Compound & Space group & Theory & Result \\
\hline
Sn3BeTe4 & I-42m & ML-r2SCAN+rVV10 and r2SCAN & ωLO,max 433 cm-1 \\
cobalt blue (Al₂CoO₄) & - & ML-r2SCAN+U & vibrational free energy at 50 K 84.2 meV/atom \\
FeTe3 & Cmcm & ML-r2SCAN+rVV10 & minimum unscreened ħω_p over polarizations 1.57 eV \\
AlRuZn₂ & No. 71 & ML-r²SCAN & estimated band gap including spin-orbit coupling 0.00 eV \\
BGa₆Ta₁₀ & No. 162 & ML-r²SCAN & reflectivity at 550 nm 52.8 % \\
CaNiY & No. 11 & ML-r²SCAN & absorptive part of the interband relative permittivity at 0.75 eV 41.6 \\
As₂NiSr₆ & No. 12 & ML-r2SCAN+rVV10 & RMS Fermi velocity 3.07 ×10⁵ m/s \\
Pd₆SbV & No. 83 & ML-r²SCAN & bulk modulus 169 GPa \\
Ni₅Sr₂Zn₅ & No. 47 & ML-r²SCAN & single-crystal elastic constant C44 49.3 GPa \\
Br₁₂OsS₂ & No. 12 & ML-r2SCAN+rVV10 & single-crystal elastic constant C33 14 GPa \\
NaLiAg2I4 & Pmn21 & ML-r2SCAN + spin-orbit coupling & conduction band spin-splitting energy 0.0 meV \\
PuRb₂S₃ & No. 12 & ML-r2SCAN+rVV10 shifted to the HSE06 gap & estimated offset of the absorption onset above the band gap 0.153 eV \\